A fitted model's guesses for materials that may not exist

ML-r²SCAN gives Ag2 Pd1 Si2 (I4_1md, tetragonal) (remark: probably metallic, and in good metals electrons carry most of the heat) a κ_min of 0.73 W/m·K.